# Values estimated by a neural network for materials that may not exist (not first-principles results)

| crystal | space group | case | theory | result |
|---|---|---|---|---|
| MnRh2S | P21/c, no. 14 | (010) slab | ML-r²SCAN | surface energy γ 1.12 J/m^2 |
| Al2SnAs2 | R-3m | - | ML-r2SCAN+rVV10 | estimated energy gap 0.00 eV |
| Mg3Ho | Pm-3m, no. 221 | (100) slab | ML-r²SCAN | E_vac − EF 3.44 eV |
| ReW2Sn | Immm, no. 71 | (112) slab | ML-r²SCAN | F adsorption energy (r2SCAN) -1.41 eV |